* Ir4 Lu4 Ni5 (I4/m): ML-r2SCAN meta-GGA plasma frequency 2.6 eV
* CaPtAl (Pnma): ML-r2SCAN meta-GGA plasma frequency 4.2 eV
* Pd1 Pt5 Zn4 (P-1): ML-r2SCAN meta-GGA plasma frequency 6.0 eV
* Cu2 Sr4 V3 Zn12 (P4/mbm): ML-r2SCAN meta-GGA plasma frequency 2.0 eV
* NiMgIr (I4mm): ML-r2SCAN meta-GGA plasma frequency 4.8 eV
* Cu3 F12 Na1 Rb4 (Im-3m): ML-r2SCAN meta-GGA plasma frequency 1.4 eV
* Ni1 Pt3 W2 (Pmmn): ML-r2SCAN meta-GGA plasma frequency 4.1 eV
* Ag6 Al1 Ga5 (C2/m): ML-r2SCAN meta-GGA plasma frequency 7.8 eV
* Au7 La1 Zn5 (Imm2): ML-r2SCAN meta-GGA plasma frequency 4.7 eV
* C1 Ir1 Ru2 Y1 (P4/mmm): ML-r2SCAN meta-GGA plasma frequency 4.4 eV
* B4 Si3 (P1): ML-r2SCAN meta-GGA plasma frequency 2.6 eV
* Al1 Ga1 Ni1 (C2/c): ML-r2SCAN meta-GGA plasma frequency 5.3 eV
* Bi1 Ca4 Pt1 (C2/c): ML-r2SCAN meta-GGA plasma frequency 2.1 eV
* As1 Bi1 Ti2 Zr2 (I4mm): ML-r2SCAN meta-GGA plasma frequency 2.7 eV
* SrRh2Bi2 (P4/nmm): ML-r2SCAN meta-GGA plasma frequency 3.8 eV
* Au6 Pd2 V1 (C2/m): ML-r2SCAN meta-GGA plasma frequency 3.3 eV
* Bi2Cd2O7 (Fd-3m): ML-r2SCAN meta-GGA plasma frequency 0.8 eV
* Ag3 Ba2 S2 Se2 (I4/mmm): ML-r2SCAN+rVV10, from the Fermi surface mean plasma frequency 2.4 eV
* Al12 Ga3 Si1 W12 (Pmmm): ML-r2SCAN meta-GGA plasma frequency 3.4 eV
* Mg1 Sn1 Ta1 (I4/mmm): ML-r2SCAN meta-GGA plasma frequency 4.0 eV
* La12ZnSn3 (P4/mmm): ML-r2SCAN meta-GGA plasma frequency 3.2 eV
* Ag4 Cu2 Ga13 Mn4 (P31m): ML-r2SCAN meta-GGA plasma frequency 3.8 eV
* Al2 Hf3 Pd1 Ti2 Tl2 (C2/m): ML-r2SCAN meta-GGA plasma frequency 2.3 eV
* Mn2 Sb3 Se18 Sn15 Y1 (C2/m): ML-r2SCAN+rVV10 plasma frequency 1.0 eV